CuLaCaTe2S (space group Cmcm, orthorhombic) was studied in ML-r2SCAN+rVV10, where its predicted direct-gap volume deformation potential aV equals 1.5 eV.
Within ML-r²SCAN, α-ZrS2O8 is found to have an electron effective mass mn* (density of states) of 4 m₀.
Within ML-r²SCAN, the GaSm4SbS9(122) surface (space group Aea2, orthorhombic) is found to have an occupied surface-state level above the bulk VBM of 0.31 eV.
Within ML-HSE, Sc on Ba's site in Ba2Ge (space group Pnma) (remark: further charges may be stable) is found to have a (0/1−) defect level below the bottom of the conduction band of 0.0 eV.